At the ML-r2SCAN+rVV10 with HSE06 band edges level, the cubic PtP2(100)/cubic InSb(110) heterojunction shows a valence band offset (PtP2 relative to InSb) of -0.42 eV.
According to ML-r2SCAN+rVV10 with HSE06 band edges, I-4 ZnAl2Te4(100) on F-43m InP(110) has a valence band offset (ZnAl2Te4 relative to InP) of -0.30 eV.
According to ML-r2SCAN+rVV10 with HSE06 band edges, the tetragonal Cu2ZnSiTe4(001)/cubic ZnTe(111)A heterojunction, fit 2 has a valence band offset (Cu2ZnSiTe4 relative to ZnTe) of -0.11 eV.
At the ML-r2SCAN+rVV10 with HSE06 band edges level, F-43m AlSb(110) on Fm-3m LaN(100) shows a valence band offset (AlSb relative to LaN) of 0.73 eV.